A fitted model's guesses for real and hypothetical materials (not calculations)

## YTi4N4 in I4/m, (001) slab
ML-r²SCAN results
work function φ: 2.6 eV

## Sm5Y35Pt16 in C2/c, (111) slab
ML-r²SCAN results
work function φ: 2.9 eV

## LaTi6Si9Ni21 in Cmmm, (131) surface
ML-r²SCAN results
work function φ: 4.3 eV

## Ra24Ca11ZrO36 in Pmmm, (011) surface
ML-r²SCAN results
work function φ: 2.1 eV

## La2MgIr5B2 in P4/mbm, (211) slab
ML-r²SCAN results
work function φ: 3.5 eV

## MnZn in Fd-3m, (110) surface
ML-PBEsol results
work function φ: 4.7 eV

## Al4Pt4Cd in I4/mmm, (411) slab
ML-r²SCAN results
work function φ: 4.5 eV

## Ba2Rh2In in C2/c, (11-1) slab
ML-r²SCAN+rVV10 results
work function φ: 2.5 eV

## Sc4In2MoRh6 in P4/mmm, (103) surface
ML-r²SCAN results
work function φ: 4.0 eV

## Co2Be9Ge in P-4m2, (100) slab
ML-r²SCAN results
work function φ: 4.8 eV

## LaZn3Ir in P21/m, (001) surface
ML-r²SCAN results
work function φ: 3.7 eV

## Hf3N2 in P-3m1, (10-13) slab
ML-r²SCAN+D4 results
work function φ: 3.4 eV